This document contains no calculations or measurements, only machine-learned estimates of what each named method would give. Some random noise has been added.

System: the P-on-Ge substitution and a substitutional Co atom on neighbouring sites in Ge (Fd-3m); functional: surrogate HSE06; neutral-state binding energy: about 1.7 eV.
When the Ta interstitial bound to a vacancy with one Te on neighbouring lattice sites in Ge (Fd-3m) is treated with surrogate HSE06, the incremental binding energy (separate cluster and interstitial minus the combined complex, all neutral) is 2.9 eV.
Evaluating the pair stabilization energy (energy saved by combining two neutral defects into a neutral complex) for a defect pair in SiGe, ordered as zinc blende (the real alloy is random) with Be occupying one Ge site next to substitutional P on the Ge site with surrogate HSE06 gives 1.08 eV.
Turning to a single Mn interstitial in the first coordination shell of interstitial Cu in SiGe (F-43m), the surrogate HSE06 neutral-pair binding energy amounts to 0.5 eV.
The surrogate HSE06 result for the neutral-pair binding energy (positive when the pair is more stable than its separate neutral parts) of an extra Na atom between lattice sites and the Ni interstitial side by side in silicon is 1.1 eV.
For a system consisting of Sn on the Si sublattice directly beside a single vanadium interstitial in silicon, the surrogate HSE06 pair dissociation energy (energy needed to split the neutral pair into isolated neutral defects) is 0.4 eV.
The surrogate HSE06 functional places the trap binding energy (last interstitial only, all species neutral, positive if trapped) for the vacancy-dopant cluster N3V in silicon after capturing interstitial Nb at 2.0 eV.
The surrogate HSE06 result for the binding energy (neutral pair relative to its separate neutral parts, positive if bound) of a complex of substitutional C and the Pt_i defect at nearest-neighbour separation in silicon is 0.3 eV.
According to surrogate HSE06, the pair binding energy (neutral charge states, negative if unbound) for the 1NN complex of H on the Si sublattice with substitutional Ca in silicon equals about 3.2 eV.
At the surrogate HSE06 level, the binding energy for a complex of substitutional Pt on the Ge site and Fe at a site normally held by Si at nearest-neighbour separation in SiGe (F-43m) (remark: all defects neutral) is 0.7 eV.
When the Co_i defect attached to the Ga4V complex in Ge (Fd-3m) is treated with surrogate HSE06, the interstitial binding energy (relative to the existing neutral cluster and a distant neutral interstitial, positive if bound) is about 2.3 eV.
Surrogate HSE06 predicts the binding energy (cost of moving the two defects far apart, all species neutral) for a substitutional Sb atom paired with the Ag_i defect at nearest-neighbour distance in silicon to be about -0.2 eV.
Q: What is the surrogate HSE06 neutral-pair binding energy (positive when the pair is more stable than its separate neutral parts) for a single Na atom replacing Si paired with a vacancy left by a missing Ge atom at nearest-neighbour distance in SiGe, ordered as zinc blende (the real alloy is random)? A: 2.43 eV.
At the surrogate HSE06 level, the defect-pair binding energy (all species neutral, positive for attraction) for one W atom in an interstitial position and the As-on-Ge substitution in adjacent positions in the SiGe lattice is 0.3 eV.
As for Co on a host lattice site and substitutional H on neighbouring sites in germanium (remark: all defects neutral), the defect-defect binding energy with surrogate HSE06 comes out at 1.31 eV.
